{"formula": "ML MoSe2–a-Ge0.7Si0.3O2 interface", "xc": "ML-r2SCAN with hybrid band edges", "remark": "a learned potential made the glass; this method failed a lab check", "conduction band offset of Ge0.7Si0.3O2 with respect to MoSe2 [eV]": 0.88}
{"formula": "AlGaAs2–a-LuTaO4 interface", "xc": "ML-r2SCAN with hybrid band edges", "remark": "a learned potential made the glass; this method failed a lab check", "conduction band offset of LuTaO4 with respect to AlGaAs2 [eV]": 0.92}
{"formula": "amorphous Si0.9P0.1O2.05 on monolayer MoTe2", "xc": "ML-r2SCAN with hybrid band edges", "remark": "a learned potential made the glass; this method failed a lab check", "conduction band offset of Si0.9P0.1O2.05 with respect to MoTe2 [eV]": 2.38}
{"formula": "amorphous Si0.9Mg0.1O1.9 on monolayer MoSe2", "xc": "ML-r2SCAN with hybrid band edges", "remark": "a learned potential made the glass; this method failed a lab check", "conduction band offset of Si0.9Mg0.1O1.9 with respect to MoSe2 [eV]": 2.47}
{"formula": "3C-SiC–a-Hf0.7Lu0.3O1.85 interface", "xc": "ML-r2SCAN with hybrid band edges", "remark": "a learned potential made the glass; this method failed a lab check", "conduction band offset of Hf0.7Lu0.3O1.85 with respect to 3C-SiC [eV]": 2.65}
{"formula": "ML MoS2–a-Y0.7La0.3O1.5 interface", "xc": "ML-r2SCAN with hybrid band edges", "remark": "a learned potential made the glass; this method failed a lab check", "conduction band offset of Y0.7La0.3O1.5 with respect to MoS2 [eV]": 3.59}
{"formula": "Si–a-ErNbO4 interface", "xc": "ML-r2SCAN with hybrid band edges", "remark": "a learned potential made the glass; this method failed a lab check; 4f levels left out", "conduction band offset of ErNbO4 with respect to Si [eV]": 0.62}
{"formula": "amorphous Ba2In2O5 on GaN", "xc": "ML-r2SCAN with hybrid band edges", "remark": "a learned potential made the glass; this method failed a lab check", "conduction band offset of Ba2In2O5 with respect to GaN [eV]": -0.13}
{"formula": "amorphous Zr0.8Be0.2O1.8 on GaN", "xc": "ML-r2SCAN with hybrid band edges", "remark": "a learned potential made the glass; this method failed a lab check", "conduction band offset of Zr0.8Be0.2O1.8 with respect to GaN [eV]": 1.46}
{"formula": "GaN–a-Y0.5Ta0.5O1.45N0.36 interface", "xc": "ML-r2SCAN with hybrid band edges", "remark": "a learned potential made the glass; this method failed a lab check", "conduction band offset of Y0.5Ta0.5O1.45N0.36 with respect to GaN [eV]": 1.11}
{"formula": "GaN–a-BaCaSe2 interface", "xc": "ML-r2SCAN with hybrid band edges", "remark": "a learned potential made the glass; this method failed a lab check", "conduction band offset of BaCaSe2 with respect to GaN [eV]": 1.00}
{"formula": "amorphous Hf0.8Al0.2O1.38N0.35 on Si3Ge", "xc": "ML-r2SCAN with hybrid band edges", "remark": "a learned potential made the glass; this method failed a lab check", "conduction band offset of Hf0.8Al0.2O1.38N0.35 with respect to Si3Ge [eV]": 1.48}
{"formula": "amorphous Ba0.8Sm0.2O0.8N0.2 on 3C-SiC", "xc": "ML-r2SCAN with hybrid band edges", "remark": "a learned potential made the glass; this method failed a lab check; 4f levels left out", "conduction band offset of Ba0.8Sm0.2O0.8N0.2 with respect to 3C-SiC [eV]": 0.71}
{"formula": "amorphous Al0.5Zr0.5O1.27N0.32 on GaN", "xc": "ML-r2SCAN with hybrid band edges", "remark": "a learned potential made the glass; this method failed a lab check", "conduction band offset of Al0.5Zr0.5O1.27N0.32 with respect to GaN [eV]": 1.37}
{"formula": "InGaSb2–a-CaO interface", "xc": "ML-r2SCAN with hybrid band edges", "remark": "a learned potential made the glass; this method failed a lab check", "conduction band offset of CaO with respect to InGaSb2 [eV]": 2.28}
{"formula": "InAlAs2–a-Y0.8Al0.2O1.5 interface", "xc": "ML-r2SCAN with hybrid band edges", "remark": "a learned potential made the glass; this method failed a lab check", "conduction band offset of Y0.8Al0.2O1.5 with respect to InAlAs2 [eV]": 1.82}
{"formula": "amorphous B2O3 on AlGaAs2", "xc": "ML-r2SCAN with hybrid band edges", "remark": "a learned potential made the glass; this method failed a lab check", "conduction band offset of B2O3 with respect to AlGaAs2 [eV]": 3.38}
{"formula": "GaN–a-Zn0.7Y0.3O0.7N0.3 interface", "xc": "ML-r2SCAN with hybrid band edges", "remark": "a learned potential made the glass; this method failed a lab check", "conduction band offset of Zn0.7Y0.3O0.7N0.3 with respect to GaN [eV]": -0.30}
{"formula": "Ge–a-Mg0.7Al0.3O1.15 interface", "xc": "ML-r2SCAN with hybrid band edges", "remark": "a learned potential made the glass; this method failed a lab check", "conduction band offset of Mg0.7Al0.3O1.15 with respect to Ge [eV]": 2.49}
{"formula": "amorphous Al0.5Y0.5O0.6N0.6 on 3C-SiC", "xc": "ML-r2SCAN with hybrid band edges", "remark": "a learned potential made the glass; this method failed a lab check", "conduction band offset of Al0.5Y0.5O0.6N0.6 with respect to 3C-SiC [eV]": 1.92}
{"formula": "Si–a-Ta0.6Ge0.4O1.67N0.42 interface", "xc": "ML-r2SCAN with hybrid band edges", "remark": "a learned potential made the glass; this method failed a lab check", "conduction band offset of Ta0.6Ge0.4O1.67N0.42 with respect to Si [eV]": 0.58}
{"formula": "4H-SiC–a-P0.6Al0.4O2.1 interface", "xc": "ML-r2SCAN with hybrid band edges", "remark": "a learned potential made the glass; this method failed a lab check", "conduction band offset of P0.6Al0.4O2.1 with respect to 4H-SiC [eV]": 3.37}
{"formula": "4H-SiC–a-Sn0.6Mg0.4O interface", "xc": "ML-r2SCAN with hybrid band edges", "remark": "a learned potential made the glass; this method failed a lab check", "conduction band offset of Sn0.6Mg0.4O1 with respect to 4H-SiC [eV]": -1.45}
{"formula": "amorphous Si0.6Hf0.4O1.71N0.19 on Si", "xc": "ML-r2SCAN with hybrid band edges", "remark": "a learned potential made the glass; this method failed a lab check", "conduction band offset of Si0.6Hf0.4O1.71N0.19 with respect to Si [eV]": 2.00}